Machine-learning estimates, not calculations

C in Fd-3m, Cu on C's site next to N on C's site / ML-HSE06 (remark: shallow levels aren't counted) / transition level below conduction band (0/-1): 3.01 eV
α-aluminium oxide, defect pair of Lu on the Al site and Zr on the Al site / estimated HSE06 (remark: shallow levels aren't counted) / transition level below conduction band (-1/-2): 0.19 eV
baddeleyite-type hafnium dioxide, defect pair of Mn on the Hf site and a C interstitial / ML-estimated HSE06 (remark: shallow levels aren't counted) / transition level below conduction band (-1/-2): 1.82 eV
c-indium sesquioxide, defect pair of Al on the In site and a vanadium interstitial / surrogate HSE06 (remark: shallow levels aren't counted) / transition level below conduction band (+2/+1): 0.19 eV
4H-SiC in P63mc, Sb on C's site next to Ti on Si's site / ML-HSE06 (remark: shallow levels aren't counted) / transition level below conduction band (+1/0): 0.75 eV
alpha-quartz SiO2 in P3221, interstitial H next to interstitial Li / ML-estimated HSE06 (remark: shallow levels aren't counted) / transition level below conduction band (+2/0): 4.19 eV
monoclinic IGZO in P2/m, defect pair of P on the In site and an In vacancy, ordered alloy / ML-HSE06 (remark: shallow levels aren't counted) / transition level below conduction band (0/-1): 1.89 eV
tetragonal zirconium orthosilicate in I4_1/amd, defect pair of Hf on the Zr site and Mo on the Zr site / surrogate HSE06 (remark: shallow levels aren't counted) / transition level below conduction band (0/-1): 1.35 eV
rutile germanium oxide in P4_2/mnm, defect pair of Lu on the Ge site and Mn on the Ge site / ML-HSE06 (remark: shallow levels aren't counted) / transition level below conduction band (-1/-2): 0.75 eV
2H-WS2 in P63/mmc, C on W's site next to interstitial F / ML-estimated HSE06 (remark: shallow levels aren't counted) / transition level below conduction band (-2/-3): 0 eV